Learned estimates of DFT results (not calculations).

amorphous Ge14Te28S58 by ML-r²SCAN+rVV10 (remark: a learned potential made the glass) → density 3.60 g/cm3
amorphous 60HfO2–25ZrO2–15TeO2 (mol%) by ML-r²SCAN+rVV10 (remark: a learned potential made the glass) → density 7.74 g/cm3
amorphous La85Hf15 oxide by ML-r²SCAN+rVV10 (remark: a learned potential made the glass) → density 6.68 g/cm3
a-Ge22Te22S56 by ML-r²SCAN+rVV10 (remark: a learned potential made the glass) → density 3.42 g/cm3
amorphous 68.2Al2O3–18.2ZrO2–9.1Y2O3–4.5La2O3 (mol%) by ML-r²SCAN+rVV10 (remark: a learned potential made the glass) → density 3.88 g/cm3
amorphous Si47Ge42Al11 oxide by ML-r²SCAN+rVV10 (remark: a learned potential made the glass) → density 2.88 g/cm3
a-Ti27Sb6Ag9Te58 by ML-r²SCAN+rVV10 (remark: a learned potential made the glass) → density 5.76 g/cm3
a-P43As26Se31 by ML-r²SCAN+rVV10 (remark: a learned potential made the glass) → density 3.83 g/cm3